# A fitted model's guesses for known or invented materials

orthorhombic B₃Ba₅FO₉ (Pnma); ML-r2SCAN meta-GGA; ε_s: 12.1
trigonal O₄SbSc (P3̄1c); ML-HSE06 hybrid DFT; ε_s: 14.6
Rb2C2O4 (P21/c); ML-r²SCAN+U and HSE06; ε_s: 5.53
monoclinic Al₂S₂Se₂Zn (C2); ML-r²SCAN and HSE06; ε_s: 7.7
monoclinic Hg₃Li₅O₁₂Ti₄ (C2/m); ML-HSE06 hybrid DFT; ε_s: 27.0
hexagonal KRbS₄Sc₂ (P6̄m2); ML-r2SCAN meta-GGA; ε_s: 12.5
cubic BiCoHf (F4̄3m); ML-r2SCAN meta-GGA; ε_s: 27.2
orthorhombic magnesium tantalate (Imm2); ML-r2SCAN meta-GGA; ε_s: 66